Rough figures, taken from calculations and perturbed at random.

Entry for the Sc_Si-Si_C complex in 4H-silicon carbide: approximate DFT-r2SCAN E_bind (> 0 is attractive) for (Sc_Si-Si_C)′ formed from Sc_Si′ + Si_C^× = 0.02 eV.
We report the approximate DFT-r2SCAN ΔE_seg (bulk Ge → interface) for substitutional Sb on Ge or Si sites at the Ge/Si0.25Ge0.75(001) interface (0.79×10¹⁴ per cm²) (remark: the alloy is an ordered stand-in) as 0.1 eV.
For Mo(110) on top of Re(10-10), we find the approximate r2SCAN+rVV10 ideal work of separation (W_sep) to be about 5.7 J m⁻².
The predicted VBM of YPtSb relative to PbS for F-43m YPtSb(100) on Fm-3m PbS(100), using approximate r2SCAN+rVV10 with HSE06 band edges, is about 0.9 eV.
Modelling diffusion of the Co_Nb-V_Nb complex in bcc niobium metal with approximate DFT-r2SCAN, one finds that the activation energy for diffusion is about 3.94 eV.
When HfSiO4 with a crystalline Zr overlayer, interfacial oxygen 2 nm⁻² (remark: a learned potential made the glass) is treated with approximate DFT-r2SCAN, the unrelaxed work of adhesion is about 2.91 J m⁻².
Here the (0 0 1) in-plane migration barrier for migration of the silver interstitial in wurtzite gallium(III) nitride (singly positive) is given by approximate DFT-r2SCAN as about 0.44 eV.
The E_bind (> 0 is attractive) for E_F = E_v + E_g/2 that approximate DFT-HSE06 assigns to the Mg_C-Si_C complex in cubic diamond (carbon) is about 1.53 eV.
Q: What is the approximate DFT-r2SCAN ΔE_seg (bulk Si → interface) for N substituting for Ge or Si at the Ge/Si(110) heterointerface (1.59×10¹⁴ per cm²) (remark: another sort of site lies lower)? A: -0.11 eV.
Note on the C_Al-N_O complex in alpha-aluminum oxide: metastable trap level E_t − E_v (0/−) with approximate DFT-r2SCAN is about 4.6 eV.
Based on approximate DFT-r2SCAN, the energy of segregation to the interface from within In0.25Ga0.75As for Si in place of Ga or In at the interface of In0.25Ga0.75As on GaAs(001) (0.78×10¹⁴ per cm²) is estimated at about 0.02 eV.
